Estimated by a model fitted to DFT

WC-type TaN, Fe_N-V_N pair by ML-r2SCAN => migration barrier 4.79 eV
SiC, vacancy-mediated N_C (V_C partner), q = -1, 3C by ML-r2SCAN => hopping barrier for long-range diffusion 3.77 eV